1. CaMg6ZnO8 (space group P4/mmm): ML-r²SCAN+U mean electron effective mass 0.36 electron masses
2. junction between In0.4375Al0.5625As0.5625P0.4375 and InP on AlAs0.8125Sb0.1875(001): ML-HSE06 + SOC (remark: this method failed a lab check) electron barrier from the first layer into the second -0.48 eV
3. Mg2HfZr (space group P21/m): ML-DFT (r2SCAN) resistivity at 300 K 39.3 μΩ cm
4. InBiSe (space group P2_1/c, no. 14): ML-DFT (r2SCAN) shear modulus 11.3 GPa